A fitted model's guesses for known or invented materials (not first-principles results)

[ML-r²SCAN+rVV10] C16H12F4N2 [P21/c]: bulk modulus B = 12.6 GPa
[ML-DFT (r2SCAN)] intermetallic Nb6MoCo [I4/mmm]: bulk modulus B = 186 GPa
[ML-DFT (r2SCAN)] In4SiSb2Se [I-42m]: bulk modulus B = 46.3 GPa
[ML-DFT (r2SCAN)] intermetallic Co2NiIr [Cmcm]: bulk modulus B = 237 GPa
[ML-r²SCAN+rVV10] Pb25O38 [P1]: bulk modulus B = 74 GPa
[ML-r²SCAN+U] mullite-type Al5O6(BO3): bulk modulus B = 169 GPa
[ML-r²SCAN+U] calcium manganese vanadium oxide Ca2Mn2VO5 [P-1]: bulk modulus B = 135 GPa
[ML-DFT (r2SCAN)] intermetallic Li9Al4Sn5 [P-3m1]: bulk modulus B = 42.1 GPa
[ML-r²SCAN+U] Hf16Sc7ZrRu8O48 [I4/mmm]: bulk modulus B = 216 GPa
[ML-DFT (r2SCAN)] Sc2SbAs [P-4m2]: bulk modulus B = 71 GPa
[ML-r²SCAN+rVV10] C11H10N2O2 [P2_1]: bulk modulus B = 13.4 GPa
[ML-DFT (r2SCAN)] Al2Sn(BO3)2F2 [I4_1/amd]: bulk modulus B = 73 GPa
[ML-r²SCAN+rVV10] barium manganese selenide Ba2MnSe3 [Pnma]: bulk modulus B = 41.8 GPa
[ML-DFT (r2SCAN)] TlSeZn2As2S6 [I-42m]: bulk modulus B = 26.0 GPa
[ML-r²SCAN+rVV10] potassium barium mercury antimonide K2BaHgSb2 [Amm2]: bulk modulus B = 22.9 GPa
[ML-DFT (r2SCAN)] intermetallic Nb2CrMn [R-3]: bulk modulus B = 165 GPa
[ML-r²SCAN+rVV10] WSbBiSe2 [C2/m]: bulk modulus B = 49.0 GPa
[ML-DFT (r2SCAN)] radium zirconium sulfide Ra4ZrS6 [R-3c]: bulk modulus B = 43.7 GPa
[ML-DFT (r2SCAN)] intermetallic LaZnPt2In [I-4m2]: bulk modulus B = 113 GPa
[ML-r²SCAN+rVV10] Na2Ga6CuAg2As5S8 [Pc]: bulk modulus B = 58 GPa
[ML-r²SCAN+rVV10] calcium zinc tungsten oxide Ca14Zn7WO24 [P-3m1]: bulk modulus B = 120 GPa
[ML-r²SCAN+U+rVV10] Cr2Fe9B21O47 [P-1]: bulk modulus B = 141 GPa
[ML-DFT (r2SCAN)] MgMn6Nb3V3Ag4 [P4/mmm]: bulk modulus B = 98 GPa
[ML-DFT (r2SCAN)] NaBa3Y(PO4)3F [P-3]: bulk modulus B = 71 GPa